Estimates, from a fitted model

Columns: ML-estimated thermal conductivity [W m⁻¹ K⁻¹]; ML-estimated formation enthalpy per atom [eV/atom]
Cr1 Sn1 Te3 is 1.20 -0.31
CsTl0.801Li0.089H3 is 0.85 -0.15
C1 S3 Zn1 is 1.66 -0.33
Cu1 Eu7 P1 Sb6 Yb3 is 1.26 -1.2
Cs2 F15 K3 Mg3 Ni2 is 2.25 -3.2
Zn0.36Hg0.64S is 1.00 -0.49
K1 Sb1 Te2 is 0.80 -0.56
Ga1 S8 Sn6 is 0.88 -0.52
Co2O3 is 17.2 -1.3
Nb1 O7 Sm3 is 0.97 -3.6
Y0.03Sr1.97Nb2O7 is 1.36 -3.2
LiBiSe2 is 0.81 -0.73
Co1 Dy1 Ni1 is 9.4 -0.32
Mn1 P1 Te3 is 3.39 -0.26
Sr4Hf3S10 is 1.17 -2.1
Co0.38Zn0.62O is 7.2 -1.6
In1 O2 Tl1 [Pna2_1, No. 33] is 2.17 -1.3
C1 Ca1 F4 Ho2 is 2.29 -3.3
LaFeBi is 2.05 -0.58
Dy2 I5 is 0.65 -1.5
Se1 Te2 Zn3 is 5.9 -0.69
Ba1 Ga2 Se6 Si1 [R3, No. 146] is 0.65 -1.1
Cd2 K11 Sb5 is 0.95 -0.49
KLa0.2Pr0.8Se2 is 1.80 -2.0
Ca2.88Fe0.09Co0.003Mn0.027Al2Si3O12 is 6.8 -3.4
Ga2 Mg2 P4 Sr1 is 2.36 -0.78
Mn1 P1 Sb3 is 1.89 -0.12
As4 Ge1 Te4 is 0.90 -0.08
B4 Ge1 S7 is 4.52 -0.50
Cs1 F5 Pb2 is 0.61 -2.5
Bi1 Pt1 Ti1 is 2.93 -0.55
Zn0.7Be0.3Se [F-43m, No. 216] is 5.8 -0.9